Estimates, from a fitted model

Columns: ML-estimated formation enthalpy [eV per atom]; ML-estimated bulk modulus [GPa]; ML-estimated fusion temperature [K]; ML-estimated coefficient of thermal conductivity [W/(cm K)]; ML-estimated atomic volume [Å³]
MgN2 | -0.31 86 1180 0.14 11.36
LaIn2 | -0.58 56 1544 0.09 28.3
CuH2CCl3 | -0.53 12.2 396 0.010 16.98
Mg2GeH2O5 | -2.22 68 1346 0.064 10.47
Eu3Sm4O9 | -3.57 108 2282 0.026 16.01
LaSn2 | -0.72 55 1461 0.12 28.6
ErS(SH) | -1.55 52 1183 0.029 19.24
NbO6Re [P2_1/c] | -2.12 38.8 1124 0.038 14.29
Cd3RuPt3F22 | -1.87 29.6 797 0.018 13.58
SrCe0.91Y0.09O2.975 | -3.53 112 2169 0.032 15.61
LuFeCuPSe6 | -0.71 44.1 1141 0.017 23.1
Hf2F | -1.69 135 2072 0.16 16.91
SrH4SeO6 [C2/c] | -1.48 36.8 735 0.011 11.53
Hf3Sb4 | -0.65 93 1828 0.062 23.5
Ag4TiO4 | -1.18 75 1053 0.010 14.68
Pd3F | -0.52 152 1314 0.34 13.81
Te13O34 | -1.04 51 1044 0.057 13.45
pyrochlore Tb2Zr2O7 | -3.84 169 2512 0.019 13.25
ZnSb2 | -0.12 44.8 810 0.040 29.6
Er3Al [P6_3/mmc] | -0.29 56 1469 0.08 26.4
LaTl11 | -0.11 36.4 694 0.17 28.5
Yb2Fe2Te5 [Pna2_1] | -0.84 37.9 1242 0.012 27.2
Nb0.39W0.61 | -0.07 256 2933 1.4 16.55
TeBr4 | -0.39 10.4 451 0.0054 35.4